Estimated by a model fitted to DFT

At the ML-predicted r²SCAN+rVV10 level, P-3m1 CaMg2N2(10-11) on P-3m1 CaMg2As2(10-11) shows a work of separation of 1.01 J m⁻².
At the ML-predicted r²SCAN+rVV10 level, P4/mmm MnAl(201) on I-43d Th3Sb4(110) (remark: this method failed a lab check: work of separation) shows a work of separation of 2.12 J m⁻².
At the ML-predicted r²SCAN+rVV10 level, Au(111) on GaN(11−20) (wurtzite structure) (remark: this method failed its lab check) shows a work of separation of 1.33 J m⁻².
At the ML-predicted r²SCAN+rVV10 level, Pna21 BiInO3(110) on Pnma Sr2Sn(001) shows a work of separation of 1.71 J m⁻².